formula, symmetry, case, functional, remark, result
"I41/amd Sn(100) on Cmce Ba5Sb4(201), fit 2", -, -, ML-r2SCAN+rVV10 with HSE06 band edges, this method failed a lab check, electron barrier 0.31 eV
non-crystalline HfO2-La2O3-TiO2 (molar ratio 83.9:7.5:8.6), -, -, ML-r2SCAN+rVV10, a learned potential made the glass, formation energy -3.73 eV/atom
Rb2PtP2, #63, -, ML-r2SCAN+rVV10, -, shear modulus 13.4 GPa
Be2B6O11, #1, at 300 kelvin, ML-r²SCAN, -, isotopically pure lattice thermal conductivity 71 W/(m K)